Crystal & Theory & Remark & Reversible work per unit area to separate the interface into two free surfaces [J/m2] \\
\hline
NiAl(110) on MgCO3(10−14) (calcite structure) & ML-r2SCAN+rVV10 & this method failed a lab check & 0.41 \\
Sn(100) on ZrO2(210) (polar orthorhombic hafnia structure) & ML-r2SCAN+rVV10 & this method failed a lab check & 0.71 \\
Cd(0001) on a rock salt-type TaN(110) substrate & ML-r2SCAN+rVV10 & this method failed a lab check & 2.14 \\
Cd(0001) on a Si-terminated V$_{3}$Si(111) substrate & ML-r2SCAN+rVV10 & this method failed a lab check & 2.06 \\
TiN(001) on LiAlO2(100) (γ-LiAlO2 structure) & ML-r2SCAN+rVV10 & this method failed a lab check & 0.74 \\
Cd(0001) on a TiC(001) substrate & ML-r2SCAN+rVV10 & this method failed a lab check & 1.22 \\
Ti(0001) on a RuO$_{2}$(110) substrate & ML-r2SCAN+rVV10 & this method failed a lab check & 6.02 \\
Sn(100) on a β-gallia-type Ga$_{2}$O$_{3}$(100) substrate & ML-r2SCAN+rVV10 & this method failed a lab check & 0.41 \\
CuZn(110) on TaSi2(10−11) (C40 structure) & ML-r2SCAN+rVV10 & this method failed a lab check & 2.82 \\
Pb(111) on a ReO$_{3}$(110) substrate & ML-r2SCAN+rVV10 & this method failed a lab check & 0.60 \\
Ir(001) on a V-terminated V$_{3}$Si(001) substrate & ML-r2SCAN+rVV10 & this method failed a lab check & 5.89 \\
Cu$_{3}$Au(111) on a Li$_{3}$PO$_{4}$(110) substrate & ML-r2SCAN+rVV10 & this method failed a lab check & 0.51 \\